ML estimates for materials that may not exist (not first-principles results)

Crystal & Symmetry & Functional & Result \\
\hline
Sc7Zn3W2C4O4 & C222 & ML-r2SCAN & ratio of absorption cross-section to particle volume for a small sphere suspended in water at wavelengths of 700 to 1350 nm 6.54 μm²/μm³ \\
Ag2O3Pb2 & I213, #199 & ML-r2SCAN shifted to the HSE06 gap & direct-transition absorption onset at α = 10 × 10⁴ cm⁻¹ 2.86 eV \\
CoNbO6Rh & P42nm, #102 & ML-r2SCAN+U & total density of states (TDOS) at E_F 0.119 per eV per atom \\
BaIrO4 & P1, #1 & ML-r2SCAN & ZPE 61.6 meV per atom \\